Machine-learning estimates for materials that may not exist (not first-principles results).

SrMg2PtGa (I4mm), neutral Mg vacancy, Mg-rich | ML-r²SCAN | defect formation enthalpy ΔHf 1.4 eV
rhombohedral BaGe₂O₃ (R32), neutral V_Ba center, in the barium-rich limit | ML-r²SCAN | defect formation enthalpy ΔHf 6.1 eV
orthorhombic ZrK₂Se₂S (Immm), neutral V_Se center, in the selenium-rich limit | ML-r²SCAN+rVV10 | defect formation enthalpy ΔHf 3.7 eV
tetragonal GaMg₂AgTe₄ (I4̄), neutral V_Mg center, in the magnesium-rich limit | ML-r²SCAN | defect formation enthalpy ΔHf 3.5 eV
tetragonal Ti₃CuN₄ (P4/mmm), neutral V_N center, in the nitrogen-rich limit | ML-r²SCAN | defect formation enthalpy ΔHf 0.9 eV
monoclinic Cr₅Ba₅O₁₄ (C2/m), neutral V_O center, in the oxygen-rich limit | ML-r²SCAN+U | defect formation enthalpy ΔHf 3.3 eV
cubic ScIn₃O₆ (Ia3̄), neutral V_Sc center, in the scandium-rich limit | ML-r²SCAN | defect formation enthalpy ΔHf 14.3 eV
Tl3GaP4 (P-43m), neutral P vacancy, P-rich | ML-r²SCAN | defect formation enthalpy ΔHf 1.3 eV
InSiTe3 (P-31m), neutral Te vacancy, Te-rich | ML-r²SCAN | defect formation enthalpy ΔHf 1.7 eV
rhombohedral TiCr₃Na₃O₈ (R3̄m), neutral V_O center, in the oxygen-rich limit | ML-r²SCAN | defect formation enthalpy ΔHf 5.6 eV
TiRu2Be (Fm-3m), neutral Be vacancy, Be-rich | ML-r²SCAN | defect formation enthalpy ΔHf 2.6 eV
Au2HfZn (Fm-3m), neutral Zn vacancy, Zn-rich | ML-r²SCAN | defect formation enthalpy ΔHf 1.0 eV
CoTaO4 (P2/c), neutral Ta vacancy, Ta-rich | ML-r²SCAN | defect formation enthalpy ΔHf 14.8 eV
tetragonal UK₂I₆ (P4₂/mnm), neutral V_K center, in the potassium-rich limit | ML-r²SCAN+rVV10 | defect formation enthalpy ΔHf 3.8 eV
ScIn3 (Pm-3m), neutral In vacancy, In-rich | ML-r²SCAN | defect formation enthalpy ΔHf 0.4 eV
Li2NdCuOSeS (P4/nmm), neutral Se vacancy, Se-rich | ML-r²SCAN | defect formation enthalpy ΔHf 3.5 eV
cubic ZnIrMnTa (F4̄3m), neutral V_Ir center, in the iridium-rich limit | ML-r²SCAN | defect formation enthalpy ΔHf 2.6 eV
tetragonal ZnSr₂Si₂OS₆ (P4̄2₁m), neutral V_Sr center, in the strontium-rich limit | ML-r²SCAN | defect formation enthalpy ΔHf 8.1 eV
hexagonal MnTiAs (P6̄2m), neutral V_As center, in the arsenic-rich limit | ML-r²SCAN | defect formation enthalpy ΔHf 3.1 eV
tetragonal BaGe₂P₂ (P4₂mc), neutral V_P center, in the phosphorus-rich limit | ML-r²SCAN | defect formation enthalpy ΔHf 1.8 eV
monoclinic CdPb₂S₃ (P2₁/m), neutral V_S center, in the sulfur-rich limit | ML-r²SCAN | defect formation enthalpy ΔHf 2.3 eV
orthorhombic BiNi₃ (Pmmn), neutral V_Ni center, in the nickel-rich limit | ML-r²SCAN | defect formation enthalpy ΔHf -0.2 eV
tetragonal FeLi₂GeSe₄ (I4̄2m), neutral V_Fe center, in the iron-rich limit | ML-r²SCAN | defect formation enthalpy ΔHf 1.7 eV
trigonal TiTa₈Sb₂Se (P3̄m1), neutral V_Ta center, in the tantalum-rich limit | ML-r²SCAN | defect formation enthalpy ΔHf 1.5 eV